Machine-learning estimates, not calculations

With ML-predicted HSE06, we obtain for an interstitial Li atom and Ta occupying one Hf site on neighbouring sites in monoclinic HfO2 (P21/c) a binding energy (positive if they attract) (Fermi level at mid-gap) of -0.13 eV.

With estimated HSE06, we obtain for Ca on the Al sublattice immediately neighbouring the C_i defect in wurtzite AlN (P63mc) a neutral binding energy of 2.51 eV.

Calculations on Al on Zr's site next to Fe on Hf's site in HfZrO4 (Pc) (an ordered alloy) with surrogate HSE06 yield a binding energy (positive if they attract) (between neutral defects) of 0.51 eV.

Calculations on a complex of a single Li interstitial and Ge at a site normally held by Ga at nearest-neighbour separation in wurtzite GaN (P63mc) with ML-estimated HSE06 yield a binding energy (positive if they attract) (Ge_Ga(+1) + Li_i(+1) + 2 e⁻ → Ge_Ga–Li_i(0)) of -0.47 eV.